Properties predicted by machine learning for known or invented materials

With ML-r²SCAN, we obtain for O16Rb4SiTe6 (C2/m) (at a temperature of 300 K) an isotopically pure lattice thermal conductivity of 0.8 W/(m K).
With ML-GW (G₀W₀@r2SCAN), we obtain for DyHg3Mg9P29 (P21) (remark: 4f levels left out) a predicted band gap of 2.1 eV.